# Output of a DFT surrogate for known or invented materials

[ML-r2SCAN+rVV10] ordered WSe1.5S0.5 [#187], T/K = 300: lattice thermal conductivity κl in the absence of isotopic disorder = 64 W/m-K
[ML-r²SCAN] Rb3NaCr2O8 [P-3m1], temperature: 300: lattice contribution to the thermal conductivity at room temperature (directional average, single isotope per element, r2SCAN + BTE) = 0.7 W/m-K
[ML-r²SCAN] Cs2Sr3Pu2CdO10 [Immm], at 300 K: lattice thermal conductivity κl in the absence of isotopic disorder = 2.3 W/m-K
[ML-r2SCAN+U] Na2CoPt2O6 [#12], T/K = 300: lattice thermal conductivity κl in the absence of isotopic disorder = 11 W/m-K